crystal	functional	remark	E_form [eV/atom]
a-S₀.₅₇As₀.₂₆Sb₀.₁Se₀.₀₇	ML-r²SCAN+D3	a learned potential made the glass	-0.1
a-Se₀.₇₂As₀.₁₆Sb₀.₁₂	ML-r²SCAN+D3	a learned potential made the glass	0.0
a-Te₀.₄₃Se₀.₂₅Ge₀.₂Si₀.₁₂	ML-r²SCAN+D3	a learned potential made the glass	-0.1
amorphous As45Ta29Sn13Ti13 oxide	ML-r2SCAN meta-GGA	a learned potential made the glass	-2.4
amorphous As19Sb12Ge8Te38Se23	ML-r²SCAN+D3	a learned potential made the glass	0.0
amorphous scandium silicon aluminum magnesium oxynitride (Sc₀.₄₇Si₀.₂₉Al₀.₁₈Mg₀.₀₆O₁.₀₇₇N₀.₃₅₉)	ML-r2SCAN meta-GGA	a learned potential made the glass	-2.8
amorphous silicon magnesium oxynitride (Si₀.₈₂Mg₀.₁₈O₁.₃₆₉N₀.₃₀₁)	ML-r2SCAN meta-GGA	a learned potential made the glass	-2.5
amorphous silicon aluminum oxynitride (Si₀.₆₃Al₀.₃₇O₁.₀₀₄N₀.₅₄₁)	ML-r2SCAN meta-GGA	a learned potential made the glass	-2.2